{"formula": "Zr₃Te(110) (I4̄) on a beryllium silicon nitride (010) (Pna2₁) substrate", "xc": "ML-r2SCAN+rVV10 with HSE06 band edges", "remark": "this method failed a lab check", "Ec − EF at the interface [eV]": 3.00}
{"formula": "tantalum carbide (100) (Fm3̄m) on a cadmium telluride (100) (F4̄3m) substrate", "xc": "ML-r2SCAN+rVV10 with HSE06 band edges", "remark": "this method failed a lab check", "Ec − EF at the interface [eV]": 0.27}